Values estimated by a neural network for known or invented materials (not first-principles results)

trigonal Mg₅P₇Ru₇Sc₁₁ in P3̄1m, #162 by ML-DFT-r2SCAN -> average interband ε₂ between 800 and 2500 nm 28.9